Output of a DFT surrogate for materials that may not exist.

compound; space group; theory; volume-normalized absorption cross section of a small nanosphere in water (700–1350 nm) [μm²/μm³]
Mg7Zr2InRu38; Cmmm; ML-DFT (r2SCAN); 2.49
ScHfIn4; F-43m; ML-DFT (r2SCAN); 3.83
AgCoTe; P213; ML-DFT (r2SCAN); 4.86
Sr2Pd6Ge; C2/m; ML-DFT (r2SCAN); 5.87
Ca2GeBi; Pmc21; ML-DFT (r2SCAN); 4.90
ordered PdIn0.75Al0.25; R3; ML-DFT (r2SCAN); 5.29
Sc5MoCr6; Immm; ML-DFT (r2SCAN); 5.49
Ba2Au4AlHf3; P-4m2; ML-DFT (r2SCAN); 6.47